According to ML-r²SCAN, orthorhombic Lu2Co3Ni2Ge17 (Ibam, orthorhombic) has a longitudinal wave speed c_L of 4.82 km s⁻¹.
According to ML-r²SCAN, hexagonal Mo6CoGa2 (P-62m, hexagonal) has a longitudinal wave speed c_L of 6.16 km s⁻¹.
According to ML-r²SCAN, monoclinic Ba2Pd6GaSn (C2/m, monoclinic) has a longitudinal wave speed c_L of 3.69 km s⁻¹.
At the ML-r²SCAN level, Hf3Ag4B6Sb2O24 (P-1) shows a longitudinal wave speed c_L of 5.96 km s⁻¹.
At the ML-r²SCAN level, tetragonal TaNb14Ga (P4/mmm, tetragonal) shows a longitudinal wave speed c_L of 4.97 km s⁻¹.
According to ML-r²SCAN, monoclinic Sn4B3 (C2/c, monoclinic) has a longitudinal wave speed c_L of 4.40 km s⁻¹.
According to ML-r²SCAN, rhombohedral Ti4RhCu (R-3, rhombohedral) has a longitudinal wave speed c_L of 6.06 km s⁻¹.
According to ML-r²SCAN, trigonal Ca4Ga8Co3Pd4Rh (P-3m1, trigonal) has a longitudinal wave speed c_L of 4.47 km s⁻¹.
At the ML-r²SCAN level, triclinic TiMnFe10Sn3 (P1, triclinic) shows a longitudinal wave speed c_L of 4.90 km s⁻¹.
At the ML-r²SCAN+rVV10 level, triclinic Cs2Sc2TeSe5 (P1, triclinic) shows a longitudinal wave speed c_L of 3.14 km s⁻¹.
At the ML-r²SCAN level, NbTe5 (Cmcm) shows a longitudinal wave speed c_L of 2.43 km s⁻¹.
According to ML-r²SCAN, triclinic BaUTiAl3CuO12 (P1, triclinic) has a longitudinal wave speed c_L of 6.14 km s⁻¹.
At the ML-r²SCAN level, orthorhombic UNiSi (Imm2, orthorhombic) shows a longitudinal wave speed c_L of 4.43 km s⁻¹.
According to ML-r²SCAN, AuBF4 (P21/c) has a longitudinal wave speed c_L of 2.18 km s⁻¹.
At the ML-r²SCAN+rVV10 level, orthorhombic AgPS2 (P2_12_12_1, orthorhombic) shows a longitudinal wave speed c_L of 3.34 km s⁻¹.
According to ML-r²SCAN, Ta6Cu8Be15 (Fm-3m) has a longitudinal wave speed c_L of 6.16 km s⁻¹.
According to ML-r²SCAN, orthorhombic ZrMgAl (Imma, orthorhombic) has a longitudinal wave speed c_L of 6.75 km s⁻¹.
At the ML-r²SCAN level, orthorhombic Sc4Mn6Co2Cu (Pmm2, orthorhombic) shows a longitudinal wave speed c_L of 5.26 km s⁻¹.
According to ML-r²SCAN, orthorhombic CoY4Ag5 (Cmc2_1, orthorhombic) has a longitudinal wave speed c_L of 3.80 km s⁻¹.
According to ML-r²SCAN+rVV10, SrAgN (C2/m) has a longitudinal wave speed c_L of 3.78 km s⁻¹.
According to ML-r²SCAN, orthorhombic Pd3PtSi2 (Pmc2_1, orthorhombic) has a longitudinal wave speed c_L of 4.89 km s⁻¹.
At the ML-r²SCAN level, trigonal HfAu3P4 (P3m1, trigonal) shows a longitudinal wave speed c_L of 3.99 km s⁻¹.
At the ML-r²SCAN level, orthorhombic YZrPt2Al4 (Amm2, orthorhombic) shows a longitudinal wave speed c_L of 5.42 km s⁻¹.
According to ML-r²SCAN, hexagonal V3FeC2 (P6_3/mmc, hexagonal) has a longitudinal wave speed c_L of 7.98 km s⁻¹.